Compound, Space group, Case, Method, Remark, Result
Pd3SnO8, Pm, -, ML-r2SCAN, -, bulk modulus B 86 GPa
In0.3125Ga0.6875As0.75Sb0.25/In0.25Al0.5625Ga0.1875As0.4375Sb0.5625 on InP(001), -, -, ML-HSE06 + SOC, this method failed a lab check, conduction-band edge of In0.25Al0.5625Ga0.1875As0.4375Sb0.5625 above that of In0.3125Ga0.6875As0.75Sb0.25 0.80 eV
"Pb0.5Sr0.5SnO3/BaSnO3 interface, strained to NdGaO3 (001)", -, -, an ML model of a dielectric-dependent hybrid + SOC, this method failed a lab check, valence-band edge of Sr0.5Pb0.5SnO3 above that of BaSnO3 1.30 eV
a-CuTiFe (atomic ratio Cu:Ti:Fe = 64:23:13), -, -, ML-r2SCAN, a learned potential made the glass, mass density 7.61 g/cc
Rb2AmTe3O12, R-3m, "neutral O vacancy, O-rich", ML-r2SCAN, -, ΔE_f 2.12 eV
Pt2Ga3 on top of Ge(100), -, -, ML-r2SCAN with HSE06 band edges, this method failed a lab check, n-type barrier height 0.65 eV
BaBeGe, P63/mmc, -, ML-r2SCAN, -, bulk modulus B 48.9 GPa
Sc3Cu3Sb4, #220, "(1 0 0) surface, from the bulk band edges", ML-HSE06, -, IP 4.44 eV
Fe(TeO3)F, P21/c, -, ML-r2SCAN+U and HSE06, -, static dielectric constant ε_0 13.3
Al(111) on a monazite-structured LaPO4(001) substrate, -, -, ML-r2SCAN+rVV10, this method failed a lab check, reversible work per unit area to separate the interface into two free surfaces 0.64 J/m2
"PbI2(0001) [4H polytype] deposited on CaS(100), lattice match 2", -, -, ML-r2SCAN+rVV10, this method failed a lab check, work per unit area to separate the interface into two free surfaces 0.23 J/m2
Ba5In2N4, #64, -, ML-r2SCAN, -, shear modulus G 21.0 GPa